an ML model of a dielectric-dependent hybrid + spin-orbit coupling predicts that β-Ga1.5In0.5O3/β-AlGaO3 on β-Al0.5In0.25Ga1.25O3(001) (remark: this method failed a lab check) has a CBO (β-AlGaO3 relative to β-In0.5Ga1.5O3) of 1.17 eV.
an ML model of a dielectric-dependent hybrid + spin-orbit coupling gives CaTi0.25Zr0.75O3/SrSnO3 on LaAl0.75In0.25O3(001) (remark: this method failed a lab check) a CBO (SrSnO3 relative to CaZr0.75Ti0.25O3) of -0.77 eV.
an ML model of a dielectric-dependent hybrid + spin-orbit coupling gives KSb0.25Ta0.75O3/Sr0.5Ca0.5Hf0.75Sn0.25O3 on PbHf0.25Ti0.75O3(001) (remark: this method failed a lab check) a CBO (Sr0.5Ca0.5Hf0.75Sn0.25O3 relative to KTa0.75Sb0.25O3) of 2.57 eV.
an ML model of a dielectric-dependent hybrid + spin-orbit coupling gives PbTiO3/LaIn0.75Al0.25O3 on SrHf0.5Ti0.5O3(001) (remark: this method failed a lab check) a CBO (LaAl0.25In0.75O3 relative to PbTiO3) of 2.10 eV.
an ML model of a dielectric-dependent hybrid + spin-orbit coupling gives CaSn0.5Ge0.5O3/NaSbO3 on NaSbO3(001) (remark: this method failed a lab check) a CBO (NaSbO3 relative to CaSn0.5Ge0.5O3) of -1.53 eV.
an ML model of a dielectric-dependent hybrid + spin-orbit coupling gives BiSc0.25Al0.75O3/BaGe0.25Zr0.75O3 on SrTiO3(001) (remark: this method failed a lab check) a CBO (BaZr0.75Ge0.25O3 relative to BiAl0.75Sc0.25O3) of 1.38 eV.
an ML model of a dielectric-dependent hybrid + spin-orbit coupling predicts that β-Ga2O3/β-AlGa0.75In0.25O3 on β-Al0.5Ga1.5O3(001) (remark: this method failed a lab check) has a CBO (β-AlIn0.25Ga0.75O3 relative to β-Ga2O3) of 0.52 eV.
an ML model of a dielectric-dependent hybrid + spin-orbit coupling gives SrTiO3/BaSn0.5Zr0.5O3 on PrScO3(001) (remark: this method failed a lab check) a CBO (BaZr0.5Sn0.5O3 relative to SrTiO3) of 2.58 eV.
an ML model of a dielectric-dependent hybrid + spin-orbit coupling predicts that β-Ga1.25Al0.75O3/β-Al0.25In0.5Ga1.25O3 on β-Al0.25Ga1.75O3(001) (remark: this method failed a lab check) has a CBO (β-Al0.25In0.5Ga1.25O3 relative to β-Al0.75Ga1.25O3) of -0.87 eV.
an ML model of a dielectric-dependent hybrid + spin-orbit coupling predicts that KNb0.25Ta0.75O3/YScO3 on SrTiO3(001) (remark: this method failed a lab check) has a CBO (YScO3 relative to KTa0.75Nb0.25O3) of 3.40 eV.
an ML model of a dielectric-dependent hybrid + spin-orbit coupling predicts that β-Ga1.75Al0.25O3/β-In0.5Al0.5GaO3 on β-Al1.5Ga0.5O3(−201) (remark: this method failed a lab check) has a CBO (β-Al0.5In0.5GaO3 relative to β-Al0.25Ga1.75O3) of -0.23 eV.
an ML model of a dielectric-dependent hybrid + spin-orbit coupling predicts that β-Al1.5Ga0.5O3/β-Ga2O3 on β-Sc2O3(010) (remark: this method failed a lab check) has a CBO (β-Ga2O3 relative to β-Al1.5Ga0.5O3) of -1.46 eV.
an ML model of a dielectric-dependent hybrid + spin-orbit coupling gives Ca0.5Sr0.5SnO3/Sr0.5Ca0.5Hf0.75Sn0.25O3 on NdScO3(001) (remark: this method failed a lab check) a CBO (Sr0.5Ca0.5Hf0.75Sn0.25O3 relative to Sr0.5Ca0.5SnO3) of 2.25 eV.
an ML model of a dielectric-dependent hybrid + spin-orbit coupling gives SrTiO3/NaSb0.5Ta0.5O3 on CaZr0.5Ge0.5O3(001) (remark: this method failed a lab check) a CBO (NaTa0.5Sb0.5O3 relative to SrTiO3) of 0.93 eV.
an ML model of a dielectric-dependent hybrid + spin-orbit coupling gives β-Ga0.5Al1.5O3/β-Ga1.75In0.25O3 on β-Al0.75In0.5Ga0.75O3(010) (remark: this method failed a lab check) a CBO (β-In0.25Ga1.75O3 relative to β-Al1.5Ga0.5O3) of -1.57 eV.
an ML model of a dielectric-dependent hybrid + spin-orbit coupling predicts that Bi0.5La0.5LuO3/Ba0.5Ca0.5Hf0.5Ti0.5O3 on Ba0.5Ca0.5Hf0.5Ti0.5O3(001) (remark: this method failed a lab check) has a CBO (Ba0.5Ca0.5Hf0.5Ti0.5O3 relative to La0.5Bi0.5LuO3) of -0.70 eV.
an ML model of a dielectric-dependent hybrid + spin-orbit coupling gives Na0.5K0.5TaO3/BaGe0.75Ti0.25O3 on KTa0.75Nb0.25O3(001) (remark: this method failed a lab check) a CBO (BaTi0.25Ge0.75O3 relative to K0.5Na0.5TaO3) of -0.35 eV.
an ML model of a dielectric-dependent hybrid + spin-orbit coupling gives β-AlIn0.25Ga0.75O3/β-Al1.5In0.25Ga0.25O3 on β-Al0.25Ga1.75O3(−201) (remark: this method failed a lab check) a CBO (β-Al1.5In0.25Ga0.25O3 relative to β-AlIn0.25Ga0.75O3) of 0.38 eV.
an ML model of a dielectric-dependent hybrid + spin-orbit coupling gives SrTi0.25Zr0.75O3/PbHfO3 on PbZrO3(001) (remark: this method failed a lab check) a CBO (PbHfO3 relative to SrZr0.75Ti0.25O3) of -0.17 eV.
an ML model of a dielectric-dependent hybrid + spin-orbit coupling predicts that β-Ga0.5Al1.5O3/β-In0.25Al0.75GaO3 on β-Al0.5Ga1.5O3(010) (remark: this method failed a lab check) has a CBO (β-Al0.75In0.25GaO3 relative to β-Al1.5Ga0.5O3) of -1.03 eV.
an ML model of a dielectric-dependent hybrid + spin-orbit coupling predicts that NaSbO3/CaTiO3 on BaHf0.5Ge0.5O3(001) (remark: this method failed a lab check) has a CBO (CaTiO3 relative to NaSbO3) of 1.52 eV.
an ML model of a dielectric-dependent hybrid + spin-orbit coupling predicts that LaScO3/PbTiO3 on SrSnO3(001) (remark: this method failed a lab check) has a CBO (PbTiO3 relative to LaScO3) of -2.74 eV.
an ML model of a dielectric-dependent hybrid + spin-orbit coupling gives LaY0.75Ga0.25O3/BaSnO3 on BaHf0.25Ti0.75O3(001) (remark: this method failed a lab check) a CBO (BaSnO3 relative to LaGa0.25Y0.75O3) of -3.71 eV.
an ML model of a dielectric-dependent hybrid + spin-orbit coupling gives β-In0.25Al0.75GaO3/β-Al1.5In0.25Ga0.25O3 on β-Al0.75In0.5Ga0.75O3(−201) (remark: this method failed a lab check) a CBO (β-Al1.5In0.25Ga0.25O3 relative to β-Al0.75In0.25GaO3) of 0.44 eV.